Q: What does ML-PBE0 give for YTaO4 (P2/c)?
A: The predicted bandgap energy is 6.6 eV.

Task: estimate the ML-HSE06 result for Ti2SeS2 (Fmm2).
Answer: predicted bandgap energy 0.0 eV

Q: What does ML-HSE06 give for ScMo2Cu3Ge3 (Imm2)?
A: The predicted bandgap energy is 0.0 eV.

Task: estimate the ML-HSE06 result for Rb2Ca(TeO3)2 (R-3m).
Answer: predicted bandgap energy 5.0 eV